According to ML-r²SCAN, Ga₁₂Ni₅Ag₈Au₅ intermetallic in C2/m, monoclinic has a shear modulus of 30.9 GPa.